film of cubic MgS(100) on tetragonal BaO₂(001) / ML-r²SCAN+rVV10 with HSE06 band edges / VBM of MgS relative to BaO₂ 0.58 eV
film of cubic Cu₃TaSe₄(110) on half-Heusler NdPdBi(110) / ML-r²SCAN+rVV10 with HSE06 band edges (remark: 4f levels left out) / VBM of Cu₃TaSe₄ relative to NdPdBi -1.60 eV